Estimates for ideal, clean interfaces

Within ML-estimated r2SCAN+rVV10, the baddeleyite-structured ZrO2(111)/La(111) interface (remark: this method failed a lab check: a work of adhesion's change between two substrates) is found to have an interfacial work of separation of 1.6 J/m².
Within ML-estimated r2SCAN+rVV10, cubic YH2(111) on a monoclinic Hf2Te(001) substrate is found to have an interfacial work of separation of 1.18 J/m².
Within ML-estimated r2SCAN+rVV10, the WSi2(101)/Cu(001) interface (remark: this method has passed no lab check, and failed one on pairs that react) is found to have an interfacial work of separation of 3.23 J/m².
the TiB(101)/AgMg(110) interface was studied in ML-estimated r2SCAN+rVV10 (remark: this method has passed no lab check, and failed one on pairs that react), where its interfacial work of separation equals 2.68 J/m².